Estimates, from a fitted model

Columns: ML-estimated characteristic Debye temperature [K]; ML-estimated formation enthalpy [eV atom⁻¹]
Ba0.05Sr0.95CuO2 (barium strontium copper oxide): 430, -1.93
Ca2Re2S7 (calcium rhenium sulfide): 269, -1.10
Ba1 Pt1 Sb2: 209, -0.87
Ho3NiGa2: 259, -0.66
C1 Ni2 Sn1: 345, -0.03
La0.8Li0.2Cu0.97Sb2 (P4/nmm): 235, -0.72
Ru0.88Re0.12 intermetallic: 522, -0.03
KInO (potassium indium oxide): 248, -1.29
TaAlCu2 intermetallic: 302, -0.19
Ni2N3 (nickel nitride): 535, 0.23
Al2 O18 Si6 Zn3: 622, -2.95
EuAl2Pb intermetallic: 210, -0.41
Li6PrTiSbO9: 553, -2.58
Ba2CuMoO6 (barium copper molybdenum oxide): 360, -2.43
Ga2Pd: 247, -0.51
Cs0.98Rb0.02Fe2Se3 (cesium rubidium iron selenide): 165, -0.76